ML estimates (not calculations)

At the ML-r2SCAN level, a (210) slab of BFe3 (space group Pnma) shows a surface energy σ of 2.7 J/m^2.
At the ML-r2SCAN+rVV10 with HSE06 band edges level, ML ZrNCl contacted by CoSi2(111) (remark: this method failed a lab check) shows a Schottky barrier to the conduction band of 0.4 eV.
According to ML-BEEF-vdW, on RPBE's structures, a (110) slab of Co11Si5 (space group Pm-3m) has an O adsorption energy (BEEF-vdW) of -0.4 eV.
At the ML-r2SCAN level, Cs2KScF6 (space group I4/m) (remark: without LO-TO splitting) shows a top zone-centre optical mode of 514 cm^-1.
At the ML-r2SCAN+rVV10 level, I4/mmm In(001) on P63/mmc Nb2AlC(0001), fit 2 (remark: this method failed a lab check) shows a work of interfacial separation of 3.1 J/m^2.
According to ML-r2SCAN, Ba2H3P15Te (space group Cm) has an electronic part of the relative permittivity (ε_el) of 6.8.
According to ML-r2SCAN with hybrid band edges, 4H-SiC covered by a-B0.8Si0.2O1.6 (remark: a learned potential made the glass; this method failed a lab check) has a conduction-edge offset (B0.8Si0.2O1.6 relative to 4H-SiC) of 3.7 eV.
According to ML-r2SCAN+D4, K2PdSe4Sn (space group I4/mcm) has a formation energy from the elements of -0.9 eV/atom.
According to ML-RPBE, a (10-13) slab of OsPd2Te6 (space group P-31m) has an E_ads of CO (RPBE) of -0.9 eV.
At the ML-DD-RSH-CAM with spin-orbit coupling level, Al2HgO4 (space group Imm2) shows an estimated bandgap energy of 4.3 eV.
At the ML-r2SCAN level, TaN on InGaP2(110) shows an interfacial energy of -0.3 J/m^2.
According to ML-r2SCAN+U, MnMoO6Ta (space group P42nm) (at a temperature of 300 K) has an isotopically pure κ_ph of 5 W/m·K.